amorphous P₂O₅-Al₂O₃-ZrO₂ (molar ratio 45.4:39.8:14.8); ML-DFT-r2SCAN (remark: a learned potential made the glass); static dielectric constant 5.78
CrMnB₃ (Cmcm), (001) surface plane; ML-DFT-r2SCAN; work function 4.64 eV
Li₂ZrF₆(10-10)/ScRh₃(111); ML-r2SCAN+rVV10 (remark: this method failed a lab check); work of separation 0.81 J/m²
amorphous Ta₄₀Ge₃₂Pb₂₈; ML-r2SCAN with HSE06's shift (remark: a learned potential made the glass; this method failed a lab check); predicted Tauc gap 1.81 eV
Li(110)/BaO(100); ML-r2SCAN+rVV10 (remark: this method failed a lab check); work of separation 0.75 J/m²
1L WSSe (Se side down)/Pd(100); ML-r2SCAN+rVV10 with HSE06 band edges (remark: this method failed a lab check); electron barrier 1.25 eV
InAs/In₀.₁₂₅Al₀.₀₆₂₅Ga₀.₈₁₂₅As₀.₀₆₂₅Sb₀.₉₃₇₅ heterojunction grown on GaSb(001); ML-HSE06 with spin–orbit coupling (remark: this method failed a lab check); electron barrier from the first layer into the second 0.81 eV
amorphous Al₂O₃-ZrO₂ (31.9 mol% ZrO₂, balance Al₂O₃); ML-DFT-r2SCAN (remark: a learned potential made the glass); static dielectric constant 11.3
amorphous Ag₃₀S₂₀Si₅₀; ML-DFT-r2SCAN (remark: a learned potential made the glass); static dielectric constant 17.5
Sr₅V₄O₁₅ (P-3c1), V–Sr antisite pair, charge: 0; ML-DFT-r2SCAN; energy to exchange two nearby atoms 4.17 eV
La₆RhO₁₂ (R-3); ML-DFT-r2SCAN (remark: without LO-TO splitting); highest zone-center phonon 617 cm-1
Tl(0001) on C-ended MoC(0001) (tungsten carbide structure); ML-r2SCAN+rVV10 (remark: this method failed a lab check); work of separation 2.09 J/m²
Sr₂PdH₄ (Pmc2₁); ML-DFT-r2SCAN; hole mass 1.38 m_e
P-4m2 InGaAs2(100) [zincblende (110)] on Immm K2PtS2(011), fit 2; ML-r2SCAN+rVV10 with HSE06 band edges; valence offset (film less substrate) 0.24 eV
CdAuO2 (P-1); ML-DFT-r2SCAN; predicted band gap 0.94 eV
Cs₃Ce₃ThTe₈ (P2₁/c); ML-r2SCAN+rVV10; bulk modulus 24.4 GPa
ordered CdTe₀.₅S₀.₅ (P3m1); ML-r2SCAN+rVV10; electron effective mass 0.128 m_e
amorphous Ga36Ge15S49; ML-r2SCAN+D3 (remark: a learned potential made the glass); predicted gap without tail states 2.00 eV
Cs₃KSn₂I₂Br₁₀ (C2/c); ML-r2SCAN+rVV10; hole mass 2.60 m_e
P-3m1 HfS2(0001) on P-3m1 CaCd2P2(0001); ML-r2SCAN+rVV10 with HSE06 band edges; valence offset (film less substrate) -1.44 eV
1L α-In₂Se₃ (tetrahedral In down)/ZrSiS; ML-r2SCAN+rVV10 with HSE06 band edges (remark: this method failed a lab check); electron barrier 0.77 eV
Cu2SiS3 (Cc), N on Si's site; ML-r2SCAN with HSE06 band edges (remark: further charges may be stable); transition level above valence band (0/-1) 0.74 eV
Cu₂Mn₃Se₄ (Cm), Ni on the Cu site; ML-DFT-HSE06 (remark: further charges may be stable); transition level above valence band (0/-1) 1.61 eV
amorphous B₂O₃-Y₂O₃-P₂O₅-GeO₂ (molar ratio 65:22.3:6.8:5.8); ML-r2SCAN+rVV10 (remark: a learned potential made the glass); formation energy -2.84 eV/atom